Compound & Space group & Theory & Compression modulus [GPa] \\
\hline
Ca3Y3ZnFeAu2 & P21/m & ML-r2SCAN & 46 \\
Be8C5Si & No. 119 & ML-r2SCAN & 207 \\
Ta17TiC36 & R-3m & ML-r2SCAN & 321 \\
Si3Ti2 & No. 59 & ML-r2SCAN & 142 \\
NbGa3B4Te3Rh & P2/c & ML-r2SCAN & 47 \\
Al10CaIr2 & No. 63 & ML-r2SCAN & 120 \\
C2UZr & No. 166 & ML-r²SCAN+rVV10 & 195 \\
Au3Mg23 & No. 174 & ML-r2SCAN & 48 \\
AsBi2CuS2 & No. 160 & ML-r2SCAN & 55 \\
Fe2Cu6Ni12Ru3Rh & P-4m2 & ML-r2SCAN & 210 \\
SnTe3Th4 & No. 123 & ML-r2SCAN & 80 \\
CaCoF2Sb2Te4 & No. 129 & ML-r²SCAN+rVV10 & 49 \\
Li2Tl7 & No. 164 & ML-r²SCAN+rVV10 & 33 \\
Ni10Sn3 & P63/m & ML-r2SCAN & 186 \\
Fe2Gd3 & No. 12 & ML-r2SCAN & 47 \\
Ca3InMgNiS8 & No. 12 & ML-r2SCAN & 60 \\